{"formula": "Cr₂F₁₂KTb₂Tl", "sg": "No. 15", "xc": "ML-r²SCAN+U", "E_f [eV per atom]": -3.49}
{"formula": "BrH₂PrS₂", "sg": "No. 11", "case": "at 300 K", "xc": "ML-r2SCAN", "kL (no isotope scattering) [W/(m·K)]": 1.92}